ML estimates for possibly hypothetical materials

With ML-DFT (r2SCAN), we obtain for Sr3Sm3Al2Ni3As6Ir3 (space group I-4m2) a universal anisotropy index of 0.21.

Calculations on tetragonal Ta₂Ir₂Rh intermetallic (space group I4/mmm, #139) with ML-DFT (r2SCAN) yield a rms Fermi velocity of 5.0 ×10⁵ m/s.